Ga₀.₉₈B₀.₀₂F₃: ML-estimated hardness = 631 HV
CuIr2Te3.96S0.04: ML-estimated Debye characteristic temperature = 208 K
DySbRh: ML-estimated Debye characteristic temperature = 268 K
EuSrAs2: ML-estimated thermal conductivity = 1.24 W/(m K)